Machine-learning estimates, not calculations

c-BAs, complex of a Cl_As substitution and substitutional Hf on the B sublattice
functional: surrogate HSE06
remark: shallow levels aren't counted
transition level above valence band (+3/+2): 0.06 eV

cubic carbon (C) (Fd-3m), substitutional silicon atom complexed with vanadium at an interstitial site
functional: ML-HSE06
remark: shallow levels aren't counted
(+/2+) defect level above the top of the valence band: 1.81 eV